Crystal & Symmetry & Theory & Hole mass [m₀] \\
\hline
Cs4Cd3F10 & I4/mmm & ML-r2SCAN meta-GGA & 2.00 \\